Machine-learning estimates, not calculations

Formula; Space group; System; Functional; Result
beta-SiC; -; Be on Si's site next to O on C's site; ML-HSE06; binding energy of the complex formed via Be_Si(-1) + O_C(+2) → Be_Si–O_C(+1) 2.27 eV
zinc-blende GaAs; -; In at a site normally held by Ga immediately neighbouring the Fe-on-Ga substitution; ML-predicted HSE06; charge-neutral pair binding energy 0.04 eV
InGaZnO4; P2/m; Be_In-Co_i pair, an ordered alloy; ML-estimated HSE06; binding energy (positive if they attract) (Be_In(-1) + Co_i(+2) → Be_In–Co_i(+1)) 1.82 eV
β-Ga2O3; -; N on O's site next to Ta on Ga's site; surrogate HSE06; reaction energy gain for N_O(-1) + Ta_Ga(+2) → N_O–Ta_Ga(+1) 1.27 eV
wurtzite AlN; P63mc; complex of a single Ca atom replacing Al and K at an interstitial site at nearest-neighbour separation; ML-predicted HSE06; binding energy (positive if they attract) (Ca_Al(0) + K_i(+1) → Ca_Al–K_i(+1)) 0.44 eV
zinc-blende SiGe; F-43m; As at a Si site next to Sr on the Si site, an ordered alloy; estimated HSE06; binding energy (positive if they attract) (As_Si(+1) + Sr_Si(-1) → As_Si–Sr_Si(0)) 0.42 eV
ZB InP; -; one B atom in place of a host In atom directly beside interstitial C; ML-HSE06; binding energy at E_F = mid-gap 1.13 eV
θ-Al2O3; -; Nb_Al-Cr_i complex; ML-predicted HSE06; complex binding energy, Nb_Al(+2) + Cr_i(+3) → Nb_Al–Cr_i(+5) -2.21 eV
hafnon (HfSiO4); -; substitutional Ti on the Hf sublattice beside Fe substituting for Hf; estimated HSE06; binding energy (positive if they attract) (Fe_Hf(+1) + Ti_Hf(0) → Fe_Hf–Ti_Hf(+1)) -0.05 eV
hexagonal BN; -; Ga on B's site next to a vacancy of B; ML-estimated HSE06; fixed-charge binding energy for Ga_B(0) + v_B(-2) → Ga_B–v_B(-2) 1.8 eV
A-La2O3; -; empty La lattice site immediately neighbouring K on the La sublattice; ML-predicted HSE06; stabilization energy of the pair in K_La(-2) + v_La(-1) → K_La–v_La(-3) 0.31 eV
silicon; -; extra, interstitial manganese atom beside a Fe_i interstitial; ML-HSE06; energy released by the reaction Fe_i(0) + Mn_i(0) → Fe_i–Mn_i(0) 0.57 eV